{"compound": "P4/nmm ZrSiS(001) on F-43m CuBr(100)", "method": "ML-r²SCAN+rVV10", "remark": "this method failed a lab check", "work of separation (WoS) [J/m²]": 0.4}
{"compound": "MoN(10-12) surface", "space_group": "P-6m2, No. 187", "method": "ML-r²SCAN", "WF [eV]": 4.1}
{"compound": "Ir3Be gate electrode on amorphous ZrO2", "method": "ML-r²SCAN", "remark": "a learned potential made the glass", "unrelaxed work of adhesion [J/m²]": 2.7}
{"compound": "amorphous Al0.52Si0.41Ge0.07O1.74", "method": "ML-r²SCAN", "remark": "a learned potential made the glass", "ε(0)": 6.1}
{"compound": "amorphous tantalum silicon aluminum oxynitride (Ta0.43Si0.34Al0.23O1.527N0.382)", "method": "ML-r²SCAN", "remark": "a learned potential made the glass", "ΔE_f [eV per atom]": -2.5}
{"compound": "FeZr12Si3", "space_group": "Pmmm, No. 47", "method": "ML-r²SCAN", "formation energy [eV per atom]": -0.4}
{"compound": "La4Ge2Pd10Pb2Au5", "space_group": "P2/m, No. 10", "method": "ML-r²SCAN", "formation energy [eV per atom]": -0.7}
{"compound": "I41/amd YSi2(001) on Cmcm Gd3NbO7(010)", "method": "ML-r²SCAN+rVV10 with HSE06 band edges", "remark": "this method failed a lab check; 4f levels left out", "E_c − E_F at the interface [eV]": 1.2}
{"compound": "HgCa2", "space_group": "Pnma, No. 62", "system": "neutral vacancy on the Hg sublattice, Hg-rich", "method": "ML-r²SCAN", "ΔE_f [eV]": 1.6}
{"compound": "ZnMg2AgSb4", "space_group": "Pc, No. 7", "method": "ML-r²SCAN", "shear modulus [GPa]": 17}
{"compound": "CoSb2F12", "space_group": "P-1", "method": "ML-r²SCAN+U+rVV10 and HSE06", "electronic dielectric constant": 2.2}
{"compound": "amorphous La94Hf6 oxynitride with 8% N", "method": "ML-r²SCAN", "remark": "a learned potential made the glass", "ε(0)": 27}